Estimated by a model fitted to DFT

With ML-estimated r2SCAN+rVV10, we obtain for zirconium molybdate (001) [C2/c]/indium monosulfide (100) [Pnnm] a work of separation (WoS) of 0.4 J/m^2.